The following values are all machine-learning estimates of the named functional's results, rather than calculations or measurements. Some random noise has been added.

The short answer is that the ML-estimated DFT-HSE06 binding energy (positive if they attract) (between neutral defects) for F on O's site next to Ta on Ge's site in rutile GeO2 (P42/mnm) is 0.53 eV.
Applied to one cobalt atom adsorbed on the sheet as a nearest neighbour of bismuth occupying one Mo site in single-layer MoS₂, ML-estimated DFT-HSE06 gives the binding energy (separated minus paired, all defects neutral) as 3.9 eV.
Estimated pair binding energy (neutral defects, positive means attraction) for Tiᵢ–Hfᵢ in hexagonal La₂O₃ (ML-estimated DFT-HSE06): about -0.15 eV.
For a system consisting of a beryllium-on-scandium substitution paired with a tellurium-on-oxygen substitution (BeSc–TeO) in cubic scandia, the ML-estimated DFT-HSE06 binding energy Eb (positive = bound) for neutral pair from neutral constituents is 2.27 eV.
For Cl on N's site next to Ta on Al's site in wurtzite AlN (P63mc), the association energy for neutral pair from neutral constituents (positive means attraction) expected from ML-estimated DFT-HSE06 is -0.1 eV.
We report the ML-estimated DFT-HSE06 binding energy (positive if they attract) (between neutral defects) for a defect pair of a vacant Zn site and C at an interstitial site in ZnO as about 4.1 eV.
Note on the complex formed by interstitial Pd and Te incorporated on the O sublattice in ordered Hf<sub>0.5</sub>Zr<sub>0.5</sub>O<sub>2</sub> (#7, alloy with ordered site occupancy): association energy (positive means attraction) for neutral defects with ML-estimated DFT-HSE06 is about 1.0 eV.
For a pair made of a Ge substitutional on Ga and a F interstitial defect in beta-Ga2O3 (No. 12), the Eb (isolated defects minus complex) for neutral defects expected from ML-estimated DFT-HSE06 is 3.2 eV.
In the ML-estimated DFT-HSE06 description of a boron–hafnium defect pair (B_Si–Hf_i) in β-silicon nitride (P63/m), the association energy (neutral defects, energy cost of separating the pair) is 5.2 eV.
